ML-r2SCAN+rVV10 gives orthorhombic Y$_{3}$Ge$_{4}$(001) on monoclinic Ta$_{2}$O$_{5}$(100) a smallest cross-interface atomic separation of 2.24 Å.